1. glassy (SiO2)0.667(Al2O3)0.173(P2O5)0.16: ML-r2SCAN+rVV10 (remark: a learned potential made the glass) Young's modulus 67 GPa
2. CaGa2P2 (space group #194): ML-HSE estimated band gap 0.7 eV
3. Zn6Ni2HO6F3 (space group I-4m2): ML-GW (G₀W₀@r2SCAN) estimated band gap 2.7 eV
4. Zn0.9375Hg0.0625Te/CdSe0.5625S0.4375 heterojunction (substrate: GaAs0.6875Sb0.3125(001)): ML-HSE06 + SOC (remark: this method failed a lab check) hole barrier from the first layer into the second 1.2 eV
5. Sc(0001) deposited on Ta2O5(111): ML-r2SCAN+rVV10 (remark: this method failed a lab check) work of separation 3.1 J/m²
6. NiAl(110)/AlN(0001)B contact, fit 2: ML-r2SCAN+rVV10 with HSE06 band edges (remark: this method failed a lab check) electron barrier 2.6 eV
7. Pd2AgSi4 (space group R-3m), (01-12) surface: ML-r²SCAN work function 4.8 eV
8. CaAgScS3 (space group P21/m), Mg on Sc's site: ML-DD-RSH-CAM (remark: further charges may be stable) transition level above valence band (0/-1) 0.1 eV
9. film of SnTe(110) on PbCl2(100): ML-r2SCAN+rVV10 with HSE06 band edges valence offset (film less substrate) 3.5 eV
10. YScMoO6 (space group #163): ML-r²SCAN electronic permittivity 5.0
11. KYO2(10-11) (space group #166), from the bulk band edges: ML-r²SCAN ionization energy 3.6 eV
12. glassy Ge22As7Te26Se45: ML-r2SCAN+rVV10 (remark: a learned potential made the glass) density 4.6 g/cm³
13. single-layer WS2 on a PtTe2 electrode: ML-r2SCAN+rVV10 unrelaxed work of separation 0.3 J/m²
14. CaMg4V3O12 (space group #9), temperature: 300 K: ML-r2SCAN+U isotopically pure lattice thermal conductivity 4 W/(m K)
15. CTb4Ga6Al6 (space group #9): ML-r2SCAN, quasi-harmonic to first order mean linear thermal expansion at 300 K by r2SCAN 13 10⁻⁶/K
16. Cd/GaN(10-10): ML-r2SCAN with HSE06 band edges (remark: this method failed a lab check) electron barrier 1.2 eV